# ML estimates (not first-principles results)

Crystal & Symmetry & System & Theory & Remark & (0/+) charge transition level above the VBM [eV] \\
\hline
In2AlN3 & Cmc21 & interstitial H & ML-r²SCAN with HSE06 band edges & further charges may be stable & 2.1 \\
SnCdF$_6$ & No. 148 & substitutional Sb on the Sn site (Sb$_{Sn}$) & ML-r²SCAN with HSE06 band edges & further charges may be stable & 5.3 \\
LaSe2 & P21/c & F on Se's site & ML-HSE06 & further charges may be stable & 0.4 \\
ZrCa$_4$N$_4$ & No. 2 & substitutional C on the N site (C$_{N}$) & ML-HSE06 & further charges may be stable & 0.7 \\